Within ML-r2SCAN, NbSF3 (space group #19) is found to have a modulus of rigidity (G) of 12 GPa. Within ML-r²SCAN+rVV10, As and In on each other's sites in In4As3P (space group Pmm2) (charge: 0) is found to have a defect formation energy E_form of a closely spaced antisite pair of 2.9 eV. Rhodium dissolved at low concentration in elemental bismuth (Bi) (space group #166) was studied in ML-r²SCAN+rVV10, where its enthalpy of solution from the pure element equals 1.2 eV. Cd2Te3Br4 (space group #164) was studied in ML-HSE06, where its estimated bandgap equals 1.3 eV.